Rough figures, taken from calculations and perturbed at random

3C-GaP, H_i defect directly beside the Cd-on-Ga substitution by approximate HSE06 → neutral binding energy 2.1 eV
diamond, one N atom in place of a host C atom as a nearest neighbour of the Be_C substitutional defect by approximate HSE06 → E_C − ε(+1/0) 4.76 eV
diamond cubic Si (space group Fd-3m), complex of indium at a silicon site and a selenium atom occupying a silicon site by approximate HSE06 (remark: at or just beyond a band edge in HSE06) → 0/-1 thermodynamic level (from VBM) 0.83 eV
wurtzite GaN (space group P63mc), Mn on Ga's site next to interstitial Ga by approximate HSE06 (remark: Mn_Ga–Ga_i(+2) has rearranged away from the named sites; Mn_Ga–Ga_i(+1) has rearranged away from the named sites) → +2/+1 transition level relative to the CBM (downward) 0.03 eV
α-quartz SiO2, Ge on Si's site next to Mg on Si's site by approximate HSE06 → pair binding energy for a Fermi level at the conduction band's bottom -0.41 eV
alpha-quartz GeO2, nearest-neighbour pair of Y substituting for Ge and Si at a site normally held by Ge by approximate HSE06 (remark: Si_Ge–Y_Ge can rearrange into a lower defect) → 0/-1 thermodynamic level (from VBM) 1.98 eV
β-Ga2O3, Li substituting for Ga beside Hf on the Ga site by approximate HSE06 → pair binding energy at total charge +2 -0.49 eV
Si3N4 (space group P63/m), diffusing O interstitials in the 0 charge state, β-phase by approximate r2SCAN → energy barrier for diffusion (excluding formation) (along [0 0 1]) 1.12 eV
theta-Al2O3 (space group C2/m), complex of one H atom in an interstitial position and H at an interstitial site at nearest-neighbour separation by approximate HSE06 → binding energy at E_F = mid-gap -0.56 eV
hexagonal La2O3, Hf on La's site by approximate HSE06 → energy of the +1/-1 transition above the valence band top 4.72 eV
HfO2 (space group P21/c), vacancy-mediated Sc diffusion, monoclinic, on Hf's site, paired with a vacancy of Hf, charge -5 by approximate HSE06 (remark: The guest and the vacancy have formal charges of one sign, so they may repel, and be kept together only by the definition) → long-range migration barrier (along [0 0 1]) 2.77 eV
Ge (space group Fd-3m), Zr on interstitial sites carrying total charge +2, diamond-cubic, unpaired electrons: 2 by approximate HSE06 → energy barrier for diffusion (excluding formation) (in all three dimensions) 1.73 eV
TiO2 (space group I41/amd), migration of interstitial tungsten, anatase, charge +6 by approximate r2SCAN (remark: In r2SCAN a form with the displaced host atom further from the guest, or the host further rearranged, lies up to 0.5 eV below the lowest compact form) → energy barrier for diffusion (excluding formation) (in all three dimensions) 2.22 eV
Hf0.5Zr0.5O2 in hafnia's polar orthorhombic form, with Hf and Zr in alternate (001) planes, N on the O site paired with Si substituting for Hf by approximate HSE06 (remark: N_O–Si_Hf(+4) has rearranged away from the named sites) → position of the +4/+3 level above the VBM 1.92 eV
zinc-blende CdTe, S atom at an interstitial site [0] by approximate r2SCAN (remark: The final single points moved r2SCAN's barrier by +0.14 eV, so it depends on the k-points, or on which electronic state a run finds) → long-range migration barrier (in all three dimensions) 0.59 eV
zinc-blende GaAs, O substituting for As next to Si replacing an As atom by approximate HSE06 → binding energy (positive if they attract) (between neutral defects) 0.84 eV
cubic BAs (space group F-43m), V_B defect adjacent to the Be_B substitutional defect by approximate HSE06 → energy of the 0/-1 transition above the valence band top -0.03 eV
2H-MoS2, Cl on S's site next to a vacancy of S by approximate HSE06 → thermodynamic 0/-1 level above the valence band 0.62 eV
Si2N2O (space group Cmc21), interstitial Fe diffusion, orthorhombic, charge +2, unpaired electrons: 4 by approximate HSE06 → migration enthalpy (along [0 0 1]) 0.45 eV
zircon-type ZrSiO4, N on O's site next to P on Si's site by approximate HSE06 → association energy for N_O(-1) + P_Si(-1) → N_O–P_Si(-2) 0.18 eV
SiC (space group P63mc), B substituting Si and migrating via a Si vacancy [0], 4H, unpaired electrons: 1 by approximate r2SCAN → migration barrier (within the (0 0 1) plane) 6.85 eV
monoclinic ZrO2, Hf on Zr's site next to a vacancy of Zr by approximate HSE06 (remark: the host may rearrange around Hf_Zr–v_Zr(0); Hf_Zr–v_Zr can rearrange into a lower defect; the host may rearrange around v_Zr(0); v_Zr can rearrange into a lower defect) → binding energy (positive if they attract) (between neutral defects) 0.04 eV
wurtzite ZnO (space group P63mc), Sn substituting for Zn next to a Sn atom occupying a Zn site by approximate HSE06 (remark: at or just beyond a band edge in HSE06) → energy of the +2/0 transition above the valence band top 2.68 eV
In0.5Ga0.5As, with In and Ga in alternate (001) planes (the real alloy is mostly random), Si_Ga-V_In complex by approximate HSE06 (remark: Si_Ga–v_In(-1) can rearrange into a lower defect; Si_Ga–v_In can rearrange into a lower defect; v_In can rearrange into a lower defect) → defect-pair binding energy for Si_Ga(+1) + v_In(-2) → Si_Ga–v_In(-1) 0.63 eV
AlN, Zr on interstitial sites, q = +2, wurtzite by approximate HSE06 → migration barrier (within the (0 0 1) plane) 1.92 eV
bixbyite In2O3, C at a site normally held by O as a nearest neighbour of an extra H atom between lattice sites by approximate HSE06 (remark: the host may rearrange around C_O–H_i(+3)) → energy gain upon C_O(+2) + H_i(+1) → C_O–H_i(+3) -0.14 eV
zinc-blende InP, C on P's site next to Zn on In's site by approximate HSE06 → binding energy associated with C_P(-1) + Zn_In(-1) + h⁺ → C_P–Zn_In(-1) -0.14 eV
InGaZnO4 (space group P2/m), N on O's site next to Zn on Ga's site, an ordered alloy by approximate HSE06 (remark: the host may rearrange around N_O–Zn_Ga(+2)) → CBM-referenced depth of ε(+2/-1) 1.64 eV
cubic Sc2O3 (space group Ia-3), N_O-Si_Sc complex by approximate HSE06 (remark: N_O–Si_Sc(+6) may not be converged; the host may rearrange around N_O–Si_Sc(+6)) → thermodynamic charge transition level (+6/+5) from the valence band 1.19 eV
cubic Y2O3 (space group Ia-3), Zr_Y substitution paired with Zr in place of one Y atom by approximate HSE06 → binding energy evaluated at the conduction band's bottom 0.17 eV